Neural-network predictions

At the ML model of the study of a defect (r²SCAN, against HSE06's band edges) level, Ni_i in cadmium germanium arsenide (#122) (remark: further charges may be stable) shows a defect formation energy at mid-gap under the most favorable growth conditions of 1.66 eV.
According to ML-r²SCAN+rVV10 with HSE06 band edges, Ba on K's site in KTaS5 (P21/c) (in the growth that favours it most) (remark: further charges may be stable) has a defect formation energy E^f for a mid-gap Fermi level of 0.70 eV.
At the ML model of the study of a defect (r²SCAN+rVV10, against HSE06's band edges) level, Si_P in ClP2Zn (#14) (remark: further charges may be stable) shows a defect formation energy at mid-gap under the most favorable growth conditions of 1.31 eV.
At the ML-r²SCAN with HSE06 band edges level, Li_Br in Ag5Br6Li (#156) (at the chemical potential limit most favorable to the defect) (remark: further charges may be stable) shows a defect formation energy E^f for a mid-gap Fermi level of 1.87 eV.